crystal  space group  case  functional  remark  result
Y2MnScS6  P2_1/c  -  ML-r2SCAN  -  K 79 GPa
TlCu16B15Se32  I-4  -  ML-r2SCAN  -  energy advantage of parallel spin alignment over the best alternative arrangement -3 meV per magnetic atom
Ba2PtAs2  C2  -  ML-r2SCAN+rVV10  -  density of states at the Fermi energy including spin-orbit interaction 0.371 per eV per atom
B3 MgTe  -  vanadium dopant on a Mg site, growth conditions most conducive to defect formation  ML-r2SCAN+rVV10 with HSE06 band edges  further charges may be stable  defect formation energy at the valence band maximum (q = +1) -0.13 eV